Surrogate-model predictions for known or invented materials (not simulated directly):

[an ML model of a dielectric-dependent hybrid + SOC] β-Bi0.5Ga1.5O3/β-Al1.5In0.5O3 on β-Al1.25Ga0.75O3(−201) (remark: this method failed a lab check): band offset VBM(β-Bi₀.₅Ga₁.₅O₃) − VBM(β-Al₁.₅In₀.₅O₃) = 0.82 eV
[ML-DFT (r2SCAN)] largely disordered CdPt/HfO₂ (remark: a learned potential made the glass): unrelaxed W_sep = 1.41 J m-2
[ML-r2SCAN+rVV10] Zn₂GaPS₂ [Pca2₁]: incompressibility = 82 GPa
[ML-DFT (r2SCAN)] β-Ga₂O₃(010) covered by Pd₃Sn: areal energy density of the interface = 1.88 J m-2